Estimates, from a fitted model

# ML-estimated bandgap [eV]; ML-estimated shear modulus μ [GPa]; ML-estimated high-frequency dielectric constant; ML-estimated atomic volume Ω [Å³]
Rb2ZnGe3Te8: 1.08 9 7.4 34.8
CoGa0.64Sb0.36S2 (I-42d): 1.15 36 9.9 18.74
GeTe5: 0.37 13 26.0 31.8
K2PdI4 (potassium tetraiodopalladate(II)): 1.32 5.7 3.62 41.8
Zr2Al6Cd3Se16: 2.32 18 6.0 25.6
Ca2MnAg2(SeO)2: 1.46 35 6.7 17.40
Bi0.9Ho0.1VO4: 2.64 36 5.5 13.78
Mg0.8Sn0.2O: 3.85 78 4.02 11.28